Machine-learning estimates for known or invented materials (not simulated directly):

Calculations on the (100) surface of CaCoC2 (Amm2) with ML-BEEF-vdW, on RPBE's structures yield an adsorption energy of H by BEEF-vdW of -0.4 eV.
With ML-r2SCAN+rVV10, we obtain for amorphous Si58Y30Hf12 oxide (remark: a learned potential made the glass) a Young's modulus of 88 GPa.